Approximate values: calculated results with some random noise added.

Approximate HSE06 + spin-orbit coupling | the In₀.₄₃₇₅Ga₀.₅₆₂₅As₀.₈₇₅P₀.₁₂₅/InP heterojunction, pseudomorphic on InP(110) | electron barrier from In₀.₄₃₇₅Ga₀.₅₆₂₅As₀.₈₇₅P₀.₁₂₅ into InP | 0.11 eV
Within the approximate HSE06 + spin-orbit coupling approximation, the electron barrier from In₀.₃₇₅Al₀.₆₂₅As into In₀.₀₆₂₅Al₀.₉₃₇₅As₀.₅Sb₀.₅ for the Al₀.₆₂₅In₀.₃₇₅As/In₀.₀₆₂₅Al₀.₉₃₇₅As₀.₅Sb₀.₅ heterojunction, pseudomorphic on In₀.₃₇₅Al₀.₆₂₅As(001) takes the value 0.0 eV.
The predicted electron barrier from Al₀.₃₇₅Ga₀.₆₂₅P into Al₀.₉₃₇₅Ga₀.₀₆₂₅P for the Ga₀.₆₂₅Al₀.₃₇₅P/Ga₀.₀₆₂₅Al₀.₉₃₇₅P heterojunction, pseudomorphic on AlP(110), using approximate HSE06 + spin-orbit coupling, is -0.34 eV.
For the electron barrier from In₀.₁₂₅Al₀.₈₇₅As₀.₃₇₅P₀.₆₂₅ into In₀.₃₁₂₅Al₀.₆₈₇₅P of the In₀.₁₂₅Al₀.₈₇₅As₀.₃₇₅P₀.₆₂₅/Al₀.₆₈₇₅In₀.₃₁₂₅P heterojunction, pseudomorphic on GaAs(001), approximate HSE06 + spin-orbit coupling yields -0.01 eV.
Result for the Al₀.₂₅In₀.₇₅As/InSb₀.₂₅As₀.₇₅ heterojunction, pseudomorphic on AlSb(001), approximate HSE06 + spin-orbit coupling level, electron barrier from In₀.₇₅Al₀.₂₅As into InAs₀.₇₅Sb₀.₂₅: -0.2 eV.
Question: For the ZnSe/Mg₀.₈₇₅Cd₀.₁₂₅S heterojunction, pseudomorphic on ZnSe(001), what is the electron barrier from ZnSe into Cd₀.₁₂₅Mg₀.₈₇₅S in approximate HSE06 + spin-orbit coupling? Answer: 0.26 eV.
Question: For the Ge/Al₀.₃₇₅In₀.₆₂₅P heterojunction, pseudomorphic on GaAs(110) (remark: this method failed a lab check: barrier for electrons), what is the electron barrier from Ge into In₀.₆₂₅Al₀.₃₇₅P in approximate HSE06 + spin-orbit coupling? Answer: about 0.34 eV.
Within approximate HSE06 + spin-orbit coupling, the electron barrier from Si into Ge for the Si/Ge heterojunction, pseudomorphic on Si₀.₅₆₂₅Ge₀.₄₃₇₅(001) comes to 0.69 eV.
Question: For the AlSb₀.₃₇₅As₀.₆₂₅/In₀.₂₅Al₀.₇₅As₀.₅Sb₀.₅ heterojunction, pseudomorphic on InP(001), what is the electron barrier from AlAs₀.₆₂₅Sb₀.₃₇₅ into In₀.₂₅Al₀.₇₅As₀.₅Sb₀.₅ in approximate HSE06 + spin-orbit coupling? Answer: 0.11 eV.
At the approximate HSE06 + spin-orbit coupling level, the electron barrier from InP into AlAs for the InP/AlAs heterojunction, pseudomorphic on In₀.₈₁₂₅Al₀.₁₈₇₅P(001) is 0.3 eV.
The value we adopt for the approximate HSE06 + spin-orbit coupling electron barrier from Zn₀.₅₆₂₅Mg₀.₄₃₇₅Se into Zn₀.₁₈₇₅Cd₀.₈₁₂₅S of Zn0.5625Mg0.4375Se/Zn0.1875Cd0.8125S on InP(001) is -0.65 eV.
Approximate HSE06 + spin-orbit coupling predicts the electron barrier from GaAs₀.₆₂₅Sb₀.₃₇₅ into InAs₀.₄₃₇₅P₀.₅₆₂₅ for the GaSb₀.₃₇₅As₀.₆₂₅/InP₀.₅₆₂₅As₀.₄₃₇₅ heterojunction, pseudomorphic on InP(001) to be about -0.01 eV.
What does approximate HSE06 + spin-orbit coupling give for the electron barrier from Zn₀.₃₁₂₅Cd₀.₆₈₇₅S₀.₃₇₅Se₀.₆₂₅ into CdS₀.₈₁₂₅Se₀.₁₈₇₅ of the Zn₀.₃₁₂₅Cd₀.₆₈₇₅S₀.₃₇₅Se₀.₆₂₅/CdSe₀.₁₈₇₅S₀.₈₁₂₅ heterojunction, pseudomorphic on InP(001)? about -0.06 eV.
